Output of a DFT surrogate for real and hypothetical materials (not first-principles results).

Compound, Symmetry, Functional, Enthalpy of formation [eV/atom]
La3ScSe6, "Cmc2_1, No. 36", ML-r²SCAN+rVV10, -2.20